Compound	Space group	Functional	Ionic permittivity
RbHgAlSe₃	P2₁/c	ML-DFT-r2SCAN	5.7
Ra₂Ni(AsO₄)₂	C2/m	ML-r2SCAN and HSE06	6.0
ZrAs₂O₆	Cm	ML-r2SCAN+U and HSE06	7.3
RhNSe	P213	ML-DFT-r2SCAN	1.74
Ca2MgSi2O7	P21/c	ML-DFT-r2SCAN	7.1
LaBiV₂O₈	I4̄	ML-DFT-r2SCAN	49
Al3Cr4TiO12	R-3m	ML-PBEsol+U	6.6
MgZrN₂	I4₁/amd	ML-DFT-r2SCAN	43.5